Estimated by a model fitted to DFT

rutile SnO2, Pt(i) with charge 0 by ML-predicted r2SCAN → rate-limiting migration barrier 0.83 eV
ZrSiO4 [I41/amd], Cl migration by the vacancy mechanism, zircon-type, on O's site, paired with a vacancy of O, charge +3 by surrogate HSE06 → long-range migration barrier 2.75 eV
ZnTe [F-43m], migration of interstitial S, zinc-blende, charge +2 by estimated r2SCAN → migration barrier 0.74 eV
CdTe, F_i, q = -1, zinc-blende by ML-r2SCAN → rate-limiting migration barrier 0.93 eV
ZnS [F-43m], Pd migration by the interstitial mechanism, zinc-blende, charge +2 by ML-predicted HSE06 → hopping barrier for long-range diffusion 0.87 eV
GaAs [F-43m], vacancy-mediated Li_Ga (V_Ga partner) in charge state -5, zinc-blende by ML-r2SCAN → long-range migration barrier 1.77 eV
wurtzite AlN, Re interstitial with charge +1 by ML-predicted r2SCAN → hopping barrier for long-range diffusion 2.44 eV
fcc Ag, Nb_Ag with a neighbouring V_Ag by surrogate r2SCAN → migration barrier 0.65 eV
SiO2, Se_O–V_O pair, q = +2, α-quartz by surrogate r2SCAN → hopping barrier for long-range diffusion 3.75 eV
4H-SiC, In on the C site paired with a C vacancy [-2] by surrogate HSE06 → migration energy 4.7 eV
Ga2O3 [C2/m], interstitial phosphorus diffusion, β-phase, charge -1 by surrogate r2SCAN → migration barrier 0.87 eV
quartz-type GeO2, Mo atom at an interstitial site in the 0 charge state by estimated r2SCAN → migration barrier 1.3 eV
BeO [P63mc], vacancy-mediated As diffusion, wurtzite, on Be's site, paired with a vacancy of Be, charge +1 by ML-estimated r2SCAN → energy barrier for diffusion (excluding formation) 2.68 eV
AlAs, -2 state of Se_As bound to a nearest-neighbour As vacancy, zinc-blende by ML-HSE06 → migration barrier 2.93 eV
SiGe, interstitially diffusing Sn [-1], ordered zinc-blende by estimated r2SCAN → activation energy for migration 1.04 eV
Sc2O3 [Ia-3], interstitial F diffusion, bixbyite, charge +1 by ML-predicted r2SCAN → migration barrier 2.11 eV
YF3 [Pnma], interstitial Sn atom, q = 0, orthorhombic by estimated r2SCAN → migration barrier 0.75 eV
In2O3 [Ia-3], interstitial B carrying total charge +1, bixbyite by ML-predicted HSE06 → long-range migration barrier 1.82 eV
C, C-site Cu with an adjacent C vacancy with charge +1, diamond-cubic by surrogate r2SCAN → migration enthalpy 6.67 eV
monoclinic ZrO2, Hf on interstitial sites in charge state +3 by surrogate r2SCAN → kinetic barrier to long-range diffusion 2.37 eV
MgO, As_i in the +1 charge state, rock-salt by ML-predicted r2SCAN → migration enthalpy 1.03 eV
Y3Al5O12 [Ia-3d], 0 state of interstitially diffusing Fe, garnet by surrogate HSE06 → migration barrier 0.46 eV
YOF, interstitial W atoms, q = 0, rhombohedral by surrogate r2SCAN → energy barrier for diffusion (excluding formation) 1.92 eV
polar orthorhombic HfO2, Au in interstitial configuration with charge +2 by ML-predicted r2SCAN → kinetic barrier to long-range diffusion 1.74 eV